| compound | space group | theory | refractive index at 589 nm (E ⊥ c) |
|---|---|---|---|
| KSrBiF6 | #174 | ML-r2SCAN shifted to the HSE06 gap+SOC | 1.68 |
| ZnMnGa4O8 | #81 | ML-r2SCAN+rVV10 shifted to the HSE06 gap | 1.84 |
| CdYb2Te4 | #82 | ML-r2SCAN+rVV10 shifted to the HSE06 gap | 2.51 |
| PaBiO4 | #109 | ML-r2SCAN+U shifted to the HSE06 gap | 2.30 |
| KTlCaF6 | #102 | ML-r2SCAN shifted to the HSE06 gap | 1.46 |
| La5InSe8 | I-4 | ML-r2SCAN+rVV10 shifted to the HSE06 gap | 3.52 |
| K7SnEu2B15O30 | #155 | ML-r2SCAN shifted to the HSE06 gap+SOC | 1.61 |
| CsScBi | #129 | ML-r2SCAN+rVV10 shifted to the HSE06 gap | 3.17 |
| SrSc2TiS6 | #148 | ML-r2SCAN shifted to the HSE06 gap | 3.33 |
| NaBiF4 | #88 | ML-r2SCAN shifted to the HSE06 gap+SOC | 1.71 |
| KGaAsH | #194 | ML-r2SCAN+rVV10 shifted to the HSE06 gap | 3.23 |
| Bi3SeI4Cl3 | #156 | ML-r2SCAN+rVV10 shifted to the HSE06 gap | 2.92 |
| Cu2MoS4 | #121 | ML-r2SCAN+rVV10 shifted to the HSE06 gap | 3.43 |
| Rb3GdNb2O8 | #164 | ML-r2SCAN shifted to the HSE06 gap | 1.79 |
| FrPb2F5 | #139 | ML-r2SCAN shifted to the HSE06 gap+SOC | 1.88 |
| Ba7Cu3H17 | #159 | ML-r2SCAN shifted to the HSE06 gap | 2.23 |
| BaRa2WO6 | #148 | ML-r2SCAN shifted to the HSE06 gap | 2.09 |
| Lu2MgGeO6 | R3 | ML-r2SCAN shifted to the HSE06 gap+SOC | 1.97 |
| Ca2Mg(GdO3)2 | #166 | ML-r2SCAN shifted to the HSE06 gap | 1.93 |
| SrPtTeO6 | P-31c | ML-r2SCAN shifted to the HSE06 gap | 2.11 |
| NaRhIn2Te4 | #82 | ML-r2SCAN+rVV10 shifted to the HSE06 gap | 3.18 |
| K2RbSn2Br7 | #139 | ML-r2SCAN+rVV10 shifted to the HSE06 gap | 2.55 |
| ordered Na0.5K2.5As | #113 | ML-r2SCAN+rVV10 shifted to the HSE06 gap | 2.98 |
| Sc3SeCl7 | P3m1 | ML-r2SCAN+rVV10 shifted to the HSE06 gap | 2.09 |